Estimates, from a fitted model

For each compound: ML-estimated bulk modulus [GPa]; ML-estimated heat conductivity [W/(m K)]; ML-estimated linear coefficient of thermal expansion [10⁻⁶ K⁻¹]; ML-estimated Debye temperature θ_D [K]
NdTa2 96 9.5 6.6 160
GdB0.44Pd0.75Rh2.25 173 15.2 10.1 270
Rb24Si136 81 12.4 9.0 450
As2CaCoFe 60 4.95 15.9 250
SnTaZr2 121 13.3 8.4 210
KIn(SiO3)2 86 4.11 8.7 510
BRb 13.5 10.7 27.5 170
Ge2K3Se13Ta3 (P-62m) 22.8 0.72 18.6 170
AgC4Cl5 14.2 1.20 32.4 170
MgFe10CuB6O23 160 5.8 7.8 560
Gd2O7SbY 163 1.58 8.4 470
Ba0.42Ni4Mn7.12Sn4.88 87 5.7 15.5 300
C4O4Re 17.8 6.5 13.8 230
Nd0.9La0.1Cl3O12 (P63/m) 32.5 1.67 30.1 280
Mo0.15Re0.85 (P63/mmc) 347 30.6 6.3 380
AuBiHo3I15 12.9 0.335 24.8 110
Ge3PtYb 102 16.1 13.0 240